Learned estimates of DFT results for possibly hypothetical materials (not calculations):

ML-r²SCAN run on AuNi4Si3Y2 (space group P-4m2) finished: plasma frequency = 4.5 eV
ML-r²SCAN run on CaZnN (space group Pnma), neutral N vacancy, N-rich finished: formation energy = 1.8 eV
ML-HSE06+SOC run on GaAs0.0625Sb0.9375/In0.25Al0.4375Ga0.3125As0.0625Sb0.9375 heterojunction (substrate: GaAs(001)) (remark: this method failed a lab check) finished: electron barrier from the first layer into the second = -0.1 eV
ML-r²SCAN+rVV10 run on Cr(110) on B-ended MgB2(0001) (aluminium diboride structure) (remark: this method failed a lab check) finished: work of separation = 5.8 J/m²